In place of calculations or measurements, all entries below give a machine-learned model's estimate of what the named method would yield. Some random noise has been added.

Q: What is the ML-r2SCAN relaxed adhesion energy (work per area to split the interface, minimized over which surface keeps the impurity) for a film of Ni(001) on Pd-ended PdCoO2(0001) (delafossite structure) with 2.1e14 atoms/cm² of O at the interface (remark: not checked against measurements)? A: about 3.5 J/m².
ML-r2SCAN puts the work of separation after relaxation for a film of Rh(001) on bixbyite-type In2O3(110) with a sheet density of 3.4e14 F atoms per cm² at the interface (remark: not checked against measurements) at 1.1 J/m2.
As for an added Na atom on top of the layer directly beside substitutional O on the S site in monolayer WS2, the binding energy (neutral pair relative to its separate neutral parts, positive if bound) with ML-HSE06 comes out at 1.5 eV.
When the Pt2Si/Si(110) heterointerface hosting an extra Pd atom between lattice sites (remark: an idealized interface) is treated with ML-r2SCAN, the segregation energy per dopant atom is -1.20 eV.
For the segregation energy (final minus initial energy as the dopant leaves the semiconductor interior for the best interface site) of interstitial Ni located at the Ge(001)/Ti (hcp) boundary (remark: an idealized interface), ML-r2SCAN yields -2.93 eV.
Based on ML-r2SCAN, the relaxed work of separation (cost per unit area of detaching the film, with the impurity on the more favourable face) for a layer of Au(111) on a substrate of Y2SiO5(-111) (X2 oxyorthosilicate structure) with O at a dose of 1.3e15 cm^-2 sandwiched between them (remark: not checked against measurements) is estimated at about 0.45 J/m².
In the ML-r2SCAN description of an interface holding 1.1e15 atoms/cm² of Ti between Cr(110) and anti-CdI2-type Ta2C(0001) (remark: not checked against measurements), the work of separation is 4.56 J/m2.
For a system consisting of an overlayer of Au(001) on NaF(001) (rock salt structure) with O at a coverage of 1 ML at the buried interface (remark: this method failed a lab check: a work of adhesion's change between two substrates), the ML-r2SCAN+rVV10 work of adhesion (energy per area to part the interface into relaxed surfaces, leaving the impurity where the energy is lower) is 0.3 J/m2.
